Q: What does ML-DFT-r2SCAN give for Fe₃ZnSr (C2/m)?
A: The elastic constant C44 is 33.1 GPa.

Task: estimate the ML-HSE06 + spin-orbit coupling result for GaAs₀.₂₅Sb₀.₇₅/In₀.₄₃₇₅Al₀.₁₂₅Ga₀.₄₃₇₅As on a (001) InP substrate.
Answer: predicted bandgap of GaAs₀.₂₅Sb₀.₇₅ 0.63 eV

Task: estimate the ML-DFT-r2SCAN result for Ru₂Ca₃O₇ (I4/mmm).
Answer: absolute value of the spin polarization at E_F 90.2 %

Task: estimate the ML-DFT-r2SCAN result for RuCaF₆ (R-3).
Answer: electron effective mass m_e* along the c direction 18.6 m_0